Calculated results with some random noise added

| compound | space group | case | functional | remark | result |
|---|---|---|---|---|---|
| wurtzite ZnO | P63mc | N on O's site next to Na on Zn's site | approximate hybrid DFT (HSE06) | - | trap level E$_{t}$ − E$_{v}$ (+2/-1) 1.44 eV |
| alpha-quartz SiO$_{2}$ | - | ($\mathrm{Mg_{Si}}$ + $\mathrm{C_{Si}}$) complex | approximate hybrid DFT (HSE06) | C_Si–Mg_Si can rearrange into a lower defect | trap level E$_{t}$ − E$_{v}$ (-1/-2) 2.87 eV |